MgO(TeO3) (space group P21/c) by ML-r²SCAN+U (remark: without LO-TO splitting) → ω_max(Γ) 817 cm⁻¹
AcLaCo2PbO8 (space group P31m) by ML-r²SCAN+rVV10 → static dielectric constant 27.1